Ga1 Mg3 Zn3 (C2/m, no. 12) was studied in ML-r2SCAN, where its hydrostatic bulk modulus equals 56 GPa.
Ge1 La2 Pd1 (R3m, no. 160) was studied in ML-r2SCAN+rVV10, where its elastic constant (C13) equals 39 GPa.